ML estimates for possibly hypothetical materials:

* HfTi2C2N (R-3m): ML-DFT-PBEsol ρ(300 K) 13 μΩ·cm